Surrogate-model predictions

surrogate r2SCAN+rVV10 run on P63/mmc InSe(0001) on Pmn21 Ag3PSe4(010) finished: work of interfacial separation = 0.3 J/m2
surrogate r2SCAN+rVV10 run on CoGe(100)/trigonal SiO2(10-10) stack (remark: this method failed a lab check: work of separation) finished: work of interfacial separation = 1.7 J/m2
surrogate r2SCAN+rVV10 run on R-3m LiRhO2(10-14) on Fm-3m LiI(100) finished: work of interfacial separation = 0.7 J/m2
surrogate r2SCAN+rVV10 run on HfB2(10-11)/LaPt2(110) stack finished: work of interfacial separation = 3.3 J/m2
surrogate r2SCAN+rVV10 run on ThOTe(001)/Cu2CdGeSe4(001) stack finished: work of interfacial separation = 0.5 J/m2
surrogate r2SCAN+rVV10 run on Sb(0001) on top of MgF2(110) (remark: this method failed a lab check: a work of adhesion's change between two substrates) finished: work of separation (WoS) = 0.3 J/m2
surrogate r2SCAN+rVV10 run on YNi2(100)/Nb4O5(100) stack finished: work of interfacial separation = 3.3 J/m2
surrogate r2SCAN+rVV10 run on Cs2GeF6(110)/Mg3Nb6O11(11-20) stack finished: work of interfacial separation = 0.9 J/m2
surrogate r2SCAN+rVV10 run on PdAs2(100)/VIr3(100) stack finished: work of interfacial separation = 3.6 J/m2
surrogate r2SCAN+rVV10 run on F-43m GaP(110) on P42/mnm MgF2(110) finished: work of interfacial separation = 0.4 J/m2
surrogate r2SCAN+rVV10 run on Fd-3m LaPt2(111) on P6/mmm HfB2(10-11) finished: work of interfacial separation = 3 J/m2
surrogate r2SCAN+rVV10 run on NiF2(100)/cubic SrZrO3(100) stack finished: work of interfacial separation = 1.1 J/m2
surrogate r2SCAN+rVV10 run on Fm-3m Cu(110) on R-3m RbLaS2(0001) (remark: this method failed a lab check: work of separation) finished: work of interfacial separation = 0.3 J/m2
surrogate r2SCAN+rVV10 run on Pn-3m Ag2O(100) on Pm-3m CsPbF3(110) finished: work of interfacial separation = 0.8 J/m2
surrogate r2SCAN+rVV10 run on Pb2ZrTiO6(110) [perovskite (100)]/Cu2ZnSiTe4(001) stack finished: work of interfacial separation = 0.9 J/m2
surrogate r2SCAN+rVV10 run on TiPtGe(110)/KPrS2(10-14) stack finished: work of interfacial separation = 1.2 J/m2
surrogate r2SCAN+rVV10 run on Pb(111) on top of B-terminated NbB2(0001) (remark: this method has passed no lab check, and failed one on pairs that react) finished: work of separation (WoS) = 1.7 J/m2
surrogate r2SCAN+rVV10 run on TaIr3(111)/Pt(110) stack finished: work of interfacial separation = 4.5 J/m2
surrogate r2SCAN+rVV10 run on TaN(10-10) [P-62m]/MgAu(110) stack finished: work of interfacial separation = 2.7 J/m2
surrogate r2SCAN+rVV10 run on NaBr(100)/NdOBr(001) stack finished: work of interfacial separation = 0.3 J/m2
surrogate r2SCAN+rVV10 run on Pb(111)/Ba2ZnN2(101) stack (remark: this method failed a lab check: work of separation) finished: work of interfacial separation = 0.8 J/m2
surrogate r2SCAN+rVV10 run on P6/mmm YbSi2(10-11) on P-421c Pd4Se(110) finished: work of interfacial separation = 3.7 J/m2
surrogate r2SCAN+rVV10 run on Zr2Si(211)/KI(110) stack (remark: this method failed a lab check: work of separation) finished: work of interfacial separation = 0.6 J/m2
surrogate r2SCAN+rVV10 run on Al(100)/NbSi2(0001) stack finished: work of interfacial separation = 2.8 J/m2